Calculated results with some random noise added

Calculations on a zirconium dopant on a hafnium site adjacent to a tantalum dopant on a hafnium site in o-HfO2 in Pca2_1, No. 29 with approximate HSE06 (remark: some electrons of Ta_Hf–Zr_Hf(-4) may be the host's own; some electrons of Ta_Hf–Zr_Hf(-5) may be the host's own; Ta_Hf–Zr_Hf(-5) may not be converged) yield a transition level (4−/5−) above Ev of 5.44 eV. With approximate HSE06, we obtain for Ti on Ga's site next to interstitial O in β-Ga2O3 in C2/m a double donor level (2+/+) above Ev of 0.77 eV. Calculations on F on O's site next to F on O's site in alpha-Al2O3 in R-3c with approximate HSE06 yield an association energy (positive means attraction) for Fermi level in the middle of the gap of -0.46 eV. Calculations on a nitrogen dopant on an oxygen site adjacent to a magnesium dopant on a zirconium site in monoclinic ZrO2 with approximate HSE06 (remark: Mg_Zr–N_O(+5) has rearranged away from the named sites; Mg_Zr–N_O(+5) may not be converged) yield a transition level (5+/3+) above Ev of 0.78 eV.